Machine-learning estimates (not calculations)

We ran ML-r2SCAN+rVV10 with HSE06 band edges on 1L Sb₂Te₃ supported on HfN(100) (remark: this method failed a lab check) and found that its n-type barrier height is -0.41 eV.

When TiW(110) [bcc (110)] on top of Hf₃Ge₂(110) is calculated with ML-r2SCAN+rVV10 (remark: this method failed a lab check), the separation work is 4.42 J/m².

We ran ML-r²SCAN on a dilute Cu solute in Pd (Im-3m) and found that its E_sol relative to the pure solute element is -0.18 eV.

When the β-Al₁.₅In₀.₅O₃/β-Al₀.₅Ga₁.₅O₃ heterojunction on β-Al₀.₂₅In₀.₂₅Ga₁.₅O₃(010) is calculated with an ML model of a dielectric-dependent hybrid + SOC (remark: this method failed a lab check), the band offset VBM(β-Al₁.₅In₀.₅O₃) − VBM(β-Al₀.₅Ga₁.₅O₃) is -0.34 eV.